Estimates for ideal, clean interfaces

Formula & Method & Remark & Result \\
\hline
Fm-3m LaS(100) on Pnma Sb2S3(100) & ML-estimated r2SCAN+rVV10 & this method failed a lab check: work of separation & work of interfacial separation 1.2 J m-2 \\
I4/mcm TiSb2(101)/C2/c LaNbO4(010) interface & ML-estimated r2SCAN+rVV10 & this method failed a lab check: work of separation & work of interfacial separation 0.7 J m-2 \\
F-43m InP(110)/Fm-3m K2SnCl6(100) interface & ML-estimated r2SCAN+rVV10 & - & work of interfacial separation 0.3 J m-2 \\
Fm-3m CoSi2(110)/Cmcm V2B3(010) interface & ML-estimated r2SCAN+rVV10 & - & work of interfacial separation 4.4 J m-2 \\
F-43m GaN(100)/I-42d ZnSnSb2(100) interface & ML-estimated r2SCAN+rVV10 & - & work of interfacial separation 2.5 J m-2 \\
Fm-3m NbN(100) on F-43m AlAs(100) & ML-estimated r2SCAN+rVV10 & this method failed a lab check: work of separation & work of interfacial separation 1.3 J m-2 \\
C2/m Nb2Se(100)/P63/mmc MnSb(10-10) interface & ML-estimated r2SCAN+rVV10 & - & work of interfacial separation 1.4 J m-2 \\
Fm-3m SrF2(110)/I-42d ZnSnAs2(100) interface & ML-estimated r2SCAN+rVV10 & - & work of interfacial separation 0.5 J m-2 \\
Fd-3m ZnCr2O4(110)/P21/m TiS3(001) interface & ML-estimated r2SCAN+rVV10 & - & work of interfacial separation 0.4 J m-2 \\
Fm-3m LiI(111)/F-43m InP(110) interface & ML-estimated r2SCAN+rVV10 & - & work of interfacial separation 0.3 J m-2 \\
R-3m Ti8C5(0001)/C2/c CaAl4O7(110) interface & ML-estimated r2SCAN+rVV10 & this method failed a lab check: work of separation & work of interfacial separation 2.5 J m-2 \\
Pm-3m NdCd(100)/R-3c PrAlO3(01-12) interface & ML-estimated r2SCAN+rVV10 & this method failed a lab check: work of separation & work of interfacial separation 1.9 J m-2 \\
Cmcm Gd3NbO7(010)/Cmcm La3TaO7(100) interface & ML-estimated r2SCAN+rVV10 & - & work of interfacial separation 1 J m-2 \\
I-42d CuInTe2(110)/Immm RbO(011) interface & ML-estimated r2SCAN+rVV10 & - & work of interfacial separation 0.3 J m-2 \\
C2/m Pt3Si(11-1)/Pm-3m Pd3Sn(111) interface & ML-estimated r2SCAN+rVV10 & - & work of interfacial separation 3.4 J m-2 \\
Pm-3m UO3(110)/Fm-3m NaCl(100) interface & ML-estimated r2SCAN+rVV10 & - & work of interfacial separation 0.3 J m-2 \\
I4/mmm Y2BiO2(103)/Pm-3m RuAl(100) interface & ML-estimated r2SCAN+rVV10 & - & work of interfacial separation 2.8 J m-2 \\
TiAl(101)/InTaO4(010) (wolframite structure) interface & ML-estimated r2SCAN+rVV10 & this method failed a lab check: a work of adhesion's change between two substrates & work of separation (WoS) 2.7 J m-2 \\
Fm-3m Pt(100)/F-43m TbNiSb(100) interface & ML-estimated r2SCAN+rVV10 & this method failed a lab check: work of separation & work of interfacial separation 3.8 J m-2 \\
Pm-3m YAg(100)/Cmcm SnSe(010) interface & ML-estimated r2SCAN+rVV10 & this method failed a lab check: work of separation & work of interfacial separation 2.5 J m-2 \\
R-3m PdCoO2(01-12)/P42/mnm Ti2N(210) interface & ML-estimated r2SCAN+rVV10 & - & work of interfacial separation 3.9 J m-2 \\
Fm-3m Al(111)/P4/nmm Bi2OS2(001) interface & ML-estimated r2SCAN+rVV10 & this method failed a lab check: work of separation & work of interfacial separation 0.6 J m-2 \\
Pm-3m SrMg(111)/Cmcm CaTi2O4(010) interface & ML-estimated r2SCAN+rVV10 & - & work of interfacial separation 1.8 J m-2 \\
R-3m MgCN2(11-20)/R-3c InF3(10-14) interface & ML-estimated r2SCAN+rVV10 & - & work of interfacial separation 1.6 J m-2 \\